Estimates, from a fitted model

The ML-estimated lattice thermal conductivity characteristic of GaAsS4 is 4.53 W/(m K).
Re: ML-estimated lattice thermal conductivity of Te0.78O0.22
It's 1.97 W/(m K).